These calculated values have been blurred a little, so none is exact

According to approximate HSE06, the C_O-Y_Zr pair in m-ZrO2 (remark: the host may rearrange around C_O(+4)) has a binding energy of the +3 complex of 1.42 eV. According to approximate HSE06, the 1NN complex of one S atom in place of a host N atom with the N_i defect in wurtzite AlN (P63mc) has an association energy for S_N(+1) + N_i(0) → S_N–N_i(+1) of -0.72 eV. According to approximate HSE06, Ga on Ge's site next to interstitial Li in diamond-cubic Ge has a Fermi-level-dependent binding energy at the valence band's top of 0.35 eV. According to approximate HSE06, Sb at a site normally held by Sn and Zn at a site normally held by Sn side by side in tetragonal rutile SnO2 has a binding energy for all-neutral constituents of 2.38 eV. At the approximate HSE06 level, the 1NN complex of a single F interstitial with the Al_Hf substitutional defect in monoclinic HfO2 (remark: Al_Hf–F_i(0) can rearrange into a lower defect; Al_Hf–F_i can rearrange into a lower defect; the host may rearrange around F_i(0); F_i can rearrange into a lower defect) shows a charge-neutral pair binding energy of 2.21 eV. At the approximate HSE06 level, arsenic at a silicon site next to phosphorus substituting for silicon in alpha-quartz SiO2 (remark: the host may rearrange around As_Si–P_Si(0)) shows a binding energy (positive if they attract) (Fermi level at mid-gap) of 0.64 eV. According to approximate HSE06, substitutional Mg on the Ga site and Mg on the Ga sublattice on neighbouring sites in β-Ga2O3 (C2/m) has an energy lowering upon pairing, Mg_Ga(-1) + Mg_Ga(-1) → Mg_Ga–Mg_Ga(-2) of -0.9 eV. According to approximate HSE06, substitutional Ge on the C site directly beside substitutional Mg on the C site in diamond (C) has an energy lowering upon pairing, Ge_C(0) + Mg_C(+1) → Ge_C–Mg_C(+1) of 1.81 eV. At the approximate HSE06 level, an Al_Ti substitution paired with a missing O atom in tetragonal SrTiO3 (remark: sensitive to the host's soft mode; the perfect host can distort, which the reference lacks) shows a binding energy of the neutral pair of 3.54 eV. At the approximate HSE06 level, the nearest-neighbour configuration of the V_O defect and the W-on-Hf substitution in Hf0.5Zr0.5O2 in hafnia's polar orthorhombic form, with Hf and Zr in alternate (001) planes (remark: some electrons of W_Hf–v_O(-4) may be the host's own; some electrons of W_Hf(-3) may be the host's own) shows a binding energy of the complex formed via W_Hf(-3) + v_O(-1) → W_Hf–v_O(-4) of 1.75 eV. According to approximate HSE06, the first-neighbour pair formed by the As-on-N substitution and S at a site normally held by N in wurtzite GaN (P63mc) has a binding energy (positive if they attract) (As_N(0) + S_N(+1) → As_N–S_N(+1)) of -0.08 eV. At the approximate HSE06 level, a nearest-neighbor pair of Hf at a Si site and B replacing a Si atom in β-Si3N4 (remark: some electrons of B_Si–Hf_Si(-3) may be the host's own; some electrons of Hf_Si(-2) may be the host's own) shows a fixed-charge binding energy for B_Si(-1) + Hf_Si(-2) → B_Si–Hf_Si(-3) of -0.37 eV.